Surrogate-model predictions

the ThGe(100)/MgPd(110) interface was studied in estimated r²SCAN+rVV10, where its work of separation W_sep equals 2.03 J m-2. Within estimated r²SCAN+rVV10, beryllium(0001)/Mo-terminated cubic perovskite-structured strontium molybdate(IV) (001) (remark: this method has passed no lab check, and failed one on pairs that react) is found to have a work of separation W_sep of 1.91 J m-2.